Machine-learning estimates, not calculations

P63/mmc SrIn2P2(0001) on F-43m ZnSe(111)A / estimated r²SCAN+rVV10 / ideal work of separation 1.1 J/m²
cubic CsF(100) covered by NaCl-type ThSe(100) / estimated r²SCAN+rVV10 (remark: this method failed a lab check: work of separation) / ideal work of separation 0.72 J/m²
rhombohedral AgInO₂(011̄2) covered by hexagonal PbI₂(0001) / estimated r²SCAN+rVV10 / ideal work of separation 0.33 J/m²
rhombohedral RbDyS₂(0001) covered by monoclinic Zn₃Mo₂O₉(001) / estimated r²SCAN+rVV10 / ideal work of separation 0.46 J/m²
hexagonal NbAu₂(112̄0) covered by fcc Pd(111) / estimated r²SCAN+rVV10 / ideal work of separation 3.99 J/m²
α-ZnAl₂S₄(110) covered by rock-salt PaN(100) / estimated r²SCAN+rVV10 (remark: this method failed a lab check: work of separation) / ideal work of separation 1.25 J/m²
cubic SrO(100) covered by orthorhombic ZrSi(001) / estimated r²SCAN+rVV10 (remark: this method failed a lab check: work of separation) / ideal work of separation 1.11 J/m²
orthorhombic Sr₂PdO₃(001) covered by cubic Ge(111) / estimated r²SCAN+rVV10 / ideal work of separation 1.02 J/m²
P6222 NbSi2(10-11) on Fm-3m Pb(100) / estimated r²SCAN+rVV10 / ideal work of separation 1.53 J/m²
tetragonal KN₃(001) covered by rutile IrO₂(110) / estimated r²SCAN+rVV10 (remark: this method failed a lab check: work of separation) / ideal work of separation 1.45 J/m²
orthorhombic TlF(100) covered by monoclinic MoO₂(101̄) / estimated r²SCAN+rVV10 (remark: this method failed a lab check: work of separation) / ideal work of separation 0.45 J/m²
Pnma YF3(010) on Fm-3m Mg2Si(110) / estimated r²SCAN+rVV10 / ideal work of separation 0.85 J/m²
tetragonal Sn(110) covered by tetragonal ZrAl₃(001) / estimated r²SCAN+rVV10 / ideal work of separation 1.79 J/m²
orthorhombic BeSiN₂(010) covered by face-centered cubic Ag(111) / estimated r²SCAN+rVV10 (remark: this method failed a lab check: work of separation) / ideal work of separation 1.14 J/m²
orthorhombic BaZnOS(010) covered by tetragonal Sn(100) / estimated r²SCAN+rVV10 (remark: this method failed a lab check: work of separation) / ideal work of separation 0.47 J/m²
P63/mmc Ru(10-10) on Cmcm Hf3AlN(010) / estimated r²SCAN+rVV10 / ideal work of separation 5.27 J/m²
perovskite Ti₃AlN(110) covered by hexagonal Mg(101̄1) / estimated r²SCAN+rVV10 / ideal work of separation 2.43 J/m²
P4/mmm FePd(101) on Pm-3m RuAl(110) / estimated r²SCAN+rVV10 / ideal work of separation 3.98 J/m²
NiAl(110) in contact with rock salt-type LiF(110) / estimated r²SCAN+rVV10 (remark: this method failed a lab check: a work of adhesion's change between two substrates) / ideal work of separation 0.66 J/m²
orthorhombic SiS₂(100) covered by hexagonal Ti₃Se₄(101̄0) / estimated r²SCAN+rVV10 (remark: this method failed a lab check: work of separation) / ideal work of separation 0.57 J/m²
fcc Rh(110) covered by orthorhombic Pd₂B(010) / estimated r²SCAN+rVV10 / ideal work of separation 4.24 J/m²
orthorhombic Ba₂ZnAs₂(010) covered by monoclinic TaAs₂(201̄) / estimated r²SCAN+rVV10 (remark: this method failed a lab check: work of separation) / ideal work of separation 0.93 J/m²
Pnma SrNbO3(010) on P-43m Cu3TaTe4(100) / estimated r²SCAN+rVV10 (remark: this method failed a lab check: work of separation) / ideal work of separation 1.32 J/m²
cubic CaF₂(110) covered by monoclinic Bi₂In₄S₉(100) / estimated r²SCAN+rVV10 / ideal work of separation 0.37 J/m²
tetragonal BaO₂(001) covered by perovskite KMgH₃(110) / estimated r²SCAN+rVV10 / ideal work of separation 0.47 J/m²
antifluorite K₂S(111) covered by antifluorite Na₂O(111) / estimated r²SCAN+rVV10 / ideal work of separation 0.31 J/m²
fluorite ThO₂(111) covered by TaN(101̄0) (P6̄m2) / estimated r²SCAN+rVV10 (remark: this method failed a lab check: work of separation) / ideal work of separation 1 J/m²
tetragonal CuInS₂(110) covered by cubic CeO₂(111) / estimated r²SCAN+rVV10 / ideal work of separation 0.7 J/m²
cubic ScF₃(110) covered by orthorhombic MgB₇(010) / estimated r²SCAN+rVV10 / ideal work of separation 1.51 J/m²
orthorhombic YGe₃(001) covered by TiSi₂(021) (Cmcm) / estimated r²SCAN+rVV10 / ideal work of separation 1.88 J/m²
P4/nmm TmOI(001) on Fm-3m K2SnCl6(110) / estimated r²SCAN+rVV10 / ideal work of separation 0.11 J/m²
cubic NaCl(110) covered by hexagonal MoN(101̄0) / estimated r²SCAN+rVV10 (remark: this method failed a lab check: work of separation) / ideal work of separation 1.18 J/m²